Approximate values from a learned model

Crystal  Method  Valence offset (film less substrate) [eV]
P-1 In4Sn3O12(001) on P-62m SrP(10-10), fit 2  ML-r2SCAN+rVV10 with HSE06 band edges  -3.04
TiO₂(110) [P4₂/mnm]/hexagonal AgCoO₂(10-10) junction  ML-r2SCAN+rVV10 with HSE06 band edges  -1.51